Neural-network predictions for known or invented materials.

According to an ML model of a dielectric-dependent hybrid with spin–orbit coupling, the junction between β-Al<sub>2</sub>O<sub>3</sub> and β-(Al<sub>x</sub>Ga<sub>1−x</sub>)<sub>2</sub>O<sub>3</sub> (x = 0.625), (010) orientation, at the in-plane lattice constant of β-Ga<sub>2</sub>O<sub>3</sub> (remark: this method failed a lab check) has a VBM of the first layer relative to the second layer of -0.1 eV.
At the ML model of a dielectric-dependent hybrid with spin–orbit coupling level, the junction between PbHfO<sub>3</sub> and K<sub>x</sub>Na<sub>1−x</sub>NbO<sub>3</sub> (x = 0.5), (001) orientation, at the in-plane lattice constant of LaAl<sub>0.5</sub>Ga<sub>0.5</sub>O<sub>3</sub> (remark: this method failed a lab check) shows a VBM of the first layer relative to the second layer of 1.1 eV.
At the ML model of a dielectric-dependent hybrid with spin–orbit coupling level, the junction between SrSn<sub>x</sub>Ti<sub>1−x</sub>O<sub>3</sub> (x = 0.5) and Ba<sub>x</sub>Pb<sub>1−x</sub>TiO<sub>3</sub> (x = 0.5), (001) orientation, at the in-plane lattice constant of Ca<sub>0.5</sub>Pb<sub>0.5</sub>HfO<sub>3</sub> (remark: this method failed a lab check) shows a VBM of the first layer relative to the second layer of -1.1 eV.
At the ML model of a dielectric-dependent hybrid with spin–orbit coupling level, the junction between KTaO<sub>3</sub> and LaScO<sub>3</sub>, (001) orientation, at the in-plane lattice constant of SrTiO<sub>3</sub> (remark: this method failed a lab check) shows a VBM of the first layer relative to the second layer of -0.3 eV.
According to an ML model of a dielectric-dependent hybrid with spin–orbit coupling, the junction between LaScO<sub>3</sub> and SrHfO<sub>3</sub>, (001) orientation, at the in-plane lattice constant of PbZrO<sub>3</sub> (remark: this method failed a lab check) has a VBM of the first layer relative to the second layer of 0.5 eV.
According to an ML model of a dielectric-dependent hybrid with spin–orbit coupling, the junction between β-(Al<sub>x</sub>Ga<sub>1−x</sub>)<sub>2</sub>O<sub>3</sub> (x = 0.375) and β-(Al<sub>x</sub>Ga<sub>1−x</sub>)<sub>2</sub>O<sub>3</sub> (x = 0.75), (001) orientation, at the in-plane lattice constant of β-Ga<sub>2</sub>O<sub>3</sub> (remark: this method failed a lab check) has a VBM of the first layer relative to the second layer of 0.2 eV.
According to an ML model of a dielectric-dependent hybrid with spin–orbit coupling, the junction between La<sub>x</sub>Y<sub>1−x</sub>InO<sub>3</sub> (x = 0.5) and PbTiO<sub>3</sub>, (001) orientation, at the in-plane lattice constant of Sr<sub>0.5</sub>Pb<sub>0.5</sub>SnO<sub>3</sub> (remark: this method failed a lab check) has a VBM of the first layer relative to the second layer of -1.0 eV.
At the ML model of a dielectric-dependent hybrid with spin–orbit coupling level, the junction between β-(Al<sub>x</sub>Ga<sub>1−x</sub>)<sub>2</sub>O<sub>3</sub> (x = 0.75) and β-Al<sub>1.25</sub>In<sub>0.25</sub>Ga<sub>0.5</sub>O<sub>3</sub>, (010) orientation, at the in-plane lattice constant of β-Ga<sub>2</sub>O<sub>3</sub> (remark: this method failed a lab check) shows a VBM of the first layer relative to the second layer of 0.0 eV.